Estimates, from a fitted model

Columns: ML-estimated formation enthalpy [eV/atom]; ML-estimated volume modulus [GPa]
Gd8Ti2Ge3O22: -3.30 140
AgCOAs: -0.16 16
Ir0.9Ge0.1: -0.06 340
Y0.25Tm0.75O1.4H0.2: -3.63 140
LiBr0.2I0.8: -1.48 21
Eu5Ir: -0.29 22
Co2C3: 0.23 260
Ti4W: -0.01 120